Rough figures, taken from calculations and perturbed at random.

The E_CBM - E(−1/−2) for a Ca–Ca defect pair (Ca_Al–Ca_Al) in wurtzite aluminium nitride, according to approximate HSE06 hybrid DFT, is 3.7 eV.
The E_CBM - E(−1/−3) obtained with approximate HSE06 hybrid DFT for a H–O defect pair (Hᵢ–Oᵢ) in hafnium zirconate (#7, ordered arrangement of the alloy atoms) is 0.94 eV.
Going by approximate HSE06 hybrid DFT, the E_CBM - E(+4/0) for a Cl–Ga defect pair (Cl_O–Ga_Zr) in baddeleyite (zirconium oxide) (remark: the host may rearrange around Cl_O–Ga_Zr(+4)) should be 4.79 eV.
Next is a Ti–H defect pair (Ti_Al–Hᵢ) in sapphire (aluminium oxide), where approximate HSE06 hybrid DFT puts the E_CBM - E(+2/+1) at 4.11 eV.
Property: donor ionization energy (+1/0); system: a Si–Si defect pair (Si_Ga–Si_Ga) in zinc-blende gallium monophosphide; approximate HSE06 hybrid DFT value: about 0.7 eV.
For an Al–Cu defect pair (Al_Hf–Cuᵢ) in monoclinic hafnium dioxide, approximate HSE06 hybrid DFT gives the E_CBM - E(+3/+2) as about 5.38 eV.
In this work, the E_CBM - E(+2/+1) for Ti on Hf's site next to a vacancy of O in HfO2 (Pca21) at the approximate HSE06 hybrid DFT level is about 2.51 eV.
The approximate HSE06 hybrid DFT result for the E_CBM - E(+3/−1) of Al on Hf's site next to S on O's site in monoclinic HfO2 (P21/c) (remark: a level of Al_Hf–S_O may be missing) is 3.68 eV.
